{"compound": "SrPa2F12", "space_group": "C2, monoclinic", "method": "ML-r2SCAN+rVV10", "electron effective mass [mₑ]": 48}
{"compound": "Cu2Ga2Te3S", "space_group": "C2, monoclinic", "system": "Mn on the Cu site", "method": "an ML model of the study of a defect (r2SCAN+rVV10, against HSE06's band edges)", "remark": "further charges may be stable", "energy of formation of the defect with the Fermi energy at the gap centre, in the growth limit that favours it [eV]": 0.6}
{"compound": "TaBSn", "space_group": "Cmcm, orthorhombic", "system": "(131) surface plane", "method": "ML-r2SCAN meta-GGA", "E_surf [J m⁻²]": 1.2}
{"compound": "GeTaN3", "space_group": "Pnma, orthorhombic", "system": "neutral missing Ta atom, Ta-rich chemical potentials", "method": "ML-r2SCAN meta-GGA", "E_form [eV]": 9.9}